Surrogate-model predictions

low quartz (SiO2), substitutional P on the O site with one Hf atom in place of a host Si atom as its nearest neighbour / surrogate HSE06 / neutral binding energy: 0.28 eV